{"formula": "Fm-3m BaTe(100) on P-4m2 AlInP2(100) [zincblende (110)], fit 2", "xc": "ML-r²SCAN+rVV10 with HSE06 band edges", "hole barrier from BaTe into AlInP₂ [eV]": 0.05}
{"formula": "amorphous B93Ga7 oxynitride with 15% N", "xc": "ML-r²SCAN+rVV10", "remark": "a learned potential made the glass", "energy of formation from the elements [eV atom⁻¹]": -2.23}
{"formula": "Mg₂Zr₃O₈(100) surface", "sg": "C2/m, No. 12", "xc": "ML-r2SCAN", "ionization potential [eV]": 6.44}
{"formula": "amorphous Si61Cr39 oxynitride with 12% N", "xc": "an ML model of a learned potential", "ρ_mass [g/cm3]": 2.86}
{"formula": "Pt(111) in contact with PbF₂(110) (fluorite type)", "xc": "ML-r²SCAN+rVV10 with HSE06 band edges", "ΦBn [eV]": 3.34}
{"formula": "double-layer HfNI", "xc": "ML-r²SCAN+rVV10", "remark": "this method failed a lab check", "work of separation [J/m2]": 0.277}
{"formula": "ZnCdS2", "sg": "Pm", "xc": "ML-r2SCAN", "r2SCAN high-frequency relative permittivity": 5.42}
{"formula": "Fe", "sg": "P6₃/mmc, No. 194", "case": "dilute Ti impurity", "xc": "ML-r2SCAN", "ΔH_sol (elemental solute reference) [eV]": -0.54}